Estimated by a model fitted to DFT

SiC [F-43m], Mg migration by the interstitial mechanism, 3C, charge +2 / surrogate HSE06 / migration energy: 2.55 eV
HfO2 [P21/c], In interstitial in the +1 charge state, monoclinic / estimated HSE06 / migration enthalpy: 2.2 eV
alpha-Al2O3 [R-3c], nearest-neighbor pair of interstitial H and a Be_Al substitution / estimated HSE06 / binding energy (positive if they attract) (Fermi level at the conduction band's bottom): -0.3 eV